Predictions of a model fitted to DFT.

We ran ML-r²SCAN+rVV10 and r²SCAN on AgAl$_5$Se$_8$ in P$\bar{4}$2m and found that its position of the strongest infrared absorption band is 329 1/cm.

We ran ML-r²SCAN+rVV10 on AgCuIn$_2$Se$_4$ in P$\bar{6}$m2 and found that its imaginary dielectric function ε$_2$ (interband only) at 1.5 eV is 2.83.

We ran ML-r²SCAN+rVV10 on BiS$_4$Yb$_3$ in I4/mmm and found that its dip reflectivity R$_{dip}$ is 14.3 %.

When B$_3$S$_6$Sc in P$\bar{6}$c2 is calculated with ML-r²SCAN+rVV10, the magnetization M is 0.000 μB per atom.